Q: What does ML-r2SCAN with HSE06 band edges give for the OsO<sub>2</sub>/diamond(110) interface (remark: this method failed a lab check)?
A: The n-SBH is 3.87 eV.

Task: estimate the ML-r2SCAN with HSE06 band edges result for the TaC/InAlP<sub>2</sub>(110) interface (remark: this method failed a lab check).
Answer: n-SBH 0.85 eV

Q: What does ML-r2SCAN with HSE06 band edges give for the LaPd<sub>3</sub>/SiGe(100) interface (remark: this method failed a lab check)?
A: The n-SBH is 0.63 eV.

Task: estimate the ML-r2SCAN with HSE06 band edges result for YH2 on N-terminated diamond(110) (remark: this method failed a lab check).
Answer: n-SBH 2.38 eV

Task: estimate the ML-r2SCAN with HSE06 band edges result for the NbSn<sub>2</sub>/6H-SiC(000-1) interface (remark: this method failed a lab check).
Answer: n-SBH 1.79 eV

Task: estimate the ML-r2SCAN with HSE06 band edges result for the ScRh<sub>3</sub>/InP(100) interface (remark: this method failed a lab check).
Answer: n-SBH 0.27 eV

Q: What does ML-r2SCAN with HSE06 band edges give for the VNi<sub>2</sub>Ga/SiGe(110) interface (remark: this method failed a lab check)?
A: The n-SBH is 0.60 eV.

Q: What does ML-r2SCAN with HSE06 band edges give for the NbZn<sub>3</sub>/AlN(000-1) interface (remark: this method failed a lab check)?
A: The n-SBH is 3.28 eV.

Q: What does ML-r2SCAN with HSE06 band edges give for HfRh on Ge(001) (remark: this method failed a lab check)?
A: The n-SBH is 0.48 eV.

Q: What does ML-r2SCAN with HSE06 band edges give for the TaNi<sub>3</sub>/CdZnTe<sub>2</sub>(110) interface (remark: this method failed a lab check)?
A: The n-SBH is 0.48 eV.

Task: estimate the ML-r2SCAN with HSE06 band edges result for the V<sub>3</sub>Pt/4H-SiC(0001) interface (remark: this method failed a lab check).
Answer: n-SBH 1.06 eV

Q: What does ML-r2SCAN with HSE06 band edges give for the ScIr<sub>2</sub>/Ge(110) interface (remark: this method failed a lab check)?
A: The n-SBH is 0.48 eV.

Task: estimate the ML-r2SCAN with HSE06 band edges result for HfZn2 on InGaAs2(001) (remark: this method failed a lab check).
Answer: n-SBH -0.15 eV

Q: What does ML-r2SCAN with HSE06 band edges give for the VZn<sub>3</sub>/ZnO(000-1) interface (remark: this method failed a lab check)?
A: The n-SBH is 0.17 eV.

Q: What does ML-r2SCAN with HSE06 band edges give for Ni2P on Si(001) (remark: this method failed a lab check)?
A: The n-SBH is 0.55 eV.

Task: estimate the ML-r2SCAN with HSE06 band edges result for Fe3Ge on Si(001) (remark: this method failed a lab check).
Answer: n-SBH 0.48 eV

Task: estimate the ML-r2SCAN with HSE06 band edges result for Ta2C on Si(111) (remark: this method failed a lab check).
Answer: n-SBH 0.39 eV

Task: estimate the ML-r2SCAN with HSE06 band edges result for Ta5As4 on InGaAs2(110) (remark: this method failed a lab check).
Answer: n-SBH -0.01 eV

Task: estimate the ML-r2SCAN with HSE06 band edges result for Au3Zn on Si(110) (remark: this method failed a lab check).
Answer: n-SBH 0.74 eV

Task: estimate the ML-r2SCAN with HSE06 band edges result for the ZrGa<sub>2</sub>/diamond(110) interface (remark: this method failed a lab check).
Answer: n-SBH 4.26 eV

Task: estimate the ML-r2SCAN with HSE06 band edges result for MgPd on InGaP2(001) (remark: this method failed a lab check).
Answer: n-SBH 0.78 eV

Q: What does ML-r2SCAN with HSE06 band edges give for the ErBi/ZnTe(001) interface (remark: this method failed a lab check; 4f levels left out)?
A: The n-SBH is 0.92 eV.

Task: estimate the ML-r2SCAN with HSE06 band edges result for the ScB<sub>2</sub>/ZnO(10-10) interface (remark: this method failed a lab check).
Answer: n-SBH -0.11 eV

Q: What does ML-r2SCAN with HSE06 band edges give for the NiSb<sub>2</sub>/AlGaAs<sub>2</sub>(001) interface (remark: this method failed a lab check)?
A: The n-SBH is 1.07 eV.

Q: What does ML-r2SCAN with HSE06 band edges give for the ScNi<sub>2</sub>Ga/BAs(001) interface (remark: this method failed a lab check)?
A: The n-SBH is 1.11 eV.

Q: What does ML-r2SCAN with HSE06 band edges give for the ErPt<sub>2</sub>/β-Ga<sub>2</sub>O<sub>3</sub>(001) interface (remark: this method failed a lab check; 4f levels left out)?
A: The n-SBH is 0.07 eV.

Q: What does ML-r2SCAN with HSE06 band edges give for the CaGe/AlGaAs<sub>2</sub>(001) interface (remark: this method failed a lab check)?
A: The n-SBH is 0.63 eV.

Q: What does ML-r2SCAN with HSE06 band edges give for PdSi on 3C-SiC(110) (remark: this method failed a lab check)?
A: The n-SBH is 0.62 eV.

Task: estimate the ML-r2SCAN with HSE06 band edges result for the TaNi<sub>2</sub>/Ge(111) interface (remark: this method failed a lab check).
Answer: n-SBH 0.58 eV

Q: What does ML-r2SCAN with HSE06 band edges give for the HfGe<sub>2</sub>/Si(111) interface (remark: this method failed a lab check)?
A: The n-SBH is 0.43 eV.

Task: estimate the ML-r2SCAN with HSE06 band edges result for the ScRe<sub>2</sub>/O-terminated diamond(110) interface (remark: this method failed a lab check).
Answer: n-SBH 3.51 eV

Q: What does ML-r2SCAN with HSE06 band edges give for the LaSe/GaN(000-1) interface (remark: this method failed a lab check)?
A: The n-SBH is 1.50 eV.